Approximate values: calculated results with some random noise added.

Q: What is the approximate HSE (2+/+) thermodynamic transition level above the valence band edge for the vacancy-N pair (VO–NO) in InGaZnO4 (IGZO) (P2/m, an ordered alloy)? A: about 1.1 eV.
The short answer is that the approximate r2SCAN+rVV10 interface separation energy for the Ga2AsP(112) [zincblende (110)]/rhombohedral MoS2(0001) interface is about 0.63 J m-2.
In this work, the (2-/4-) thermodynamic transition level above the valence band edge for Ge on Zr's site next to a vacancy of Zr in monoclinic ZrO2 (P21/c) (remark: the host may rearrange around Ge_Zr–v_Zr(-2); Ge_Zr–v_Zr(-4) may not be converged) at the approximate r²SCAN level is about 1.43 eV.
Within the approximate r²SCAN approximation, the ΔE (substituting for Ge in bulk Si0.75Ge0.25, relative to the main interface site) for the Si-on-Si0.75Ge0.25(001) heterojunction with S incorporated on an interfacial Ge or Si lattice site (1.66×10¹⁴ per cm²) (remark: the alloy is an ordered stand-in) takes the value about -0.04 eV.
Applied to La on Hf's site in HfO2 (Pca21) (remark: the host may rearrange around La_Hf(+1); the host may rearrange around La_Hf(+2)), approximate HSE gives the (2+/+) thermodynamic transition level above the valence band edge as 0.7 eV.
Here the E_seg relative to the bulk for the antimony atom replacing silicon at site 5 of layer 1, next to 4 Ti and 2 Si atoms, in wide sample 4 of an amorphous Ti0.50(Si,Ge)0.50 contact to Si0.5Ge0.5 is given by approximate HSE06+SOC (Ansatz) as -0.68 eV.
In the case of a Si0.125Ge0.84375Sn0.03125/ZnSe0.8125S0.1875 heterostructure, (110) orientation, at the in-plane lattice constant of GaAs, the valence band offset (first layer relative to the second layer) from approximate HSE06+SOC is about 1.78 eV.
Q: What is the approximate r2SCAN+rVV10 interface separation energy for I4/mmm Ca4Sb2O(001) on P42/mnm MgF2(100)? A: 0.37 J m-2.
Going by approximate HSE, the metastable (4+/3+) thermodynamic transition level below the conduction band edge for the H-N pair (H_i–N_O) in rhombohedral perovskite LAO should be about 4.1 eV.
As for the Mg-C pair (MgHf–CO) in monoclinic hafnia, the metastable (3-/4-) thermodynamic transition level below the conduction band edge with approximate HSE comes out at 2.31 eV.
Here the upper limit on E_mig for (0 1 0) in-plane diffusion for Ni migration by the interstitial mechanism in HfO2 (Pca21, polar orthorhombic, charge 0) is given by approximate r²SCAN as 1.13 eV.
At the approximate r²SCAN level, the ΔE_seg (Si0.75Ge0.25 bulk → interface) for an interstitial lithium impurity at the film-substrate interface of Si0.75Ge0.25 on Si(110) (1.19×10¹⁴ per cm²) (remark: the alloy is an ordered stand-in) is 0.04 eV.
Method: approximate r²SCAN; property: work of separation W_sep without relaxation; structure: crystalline Hf3TiN4 on amorphous Al2O3 (remark: a learned potential made the glass); value: 1.04 J m-2.
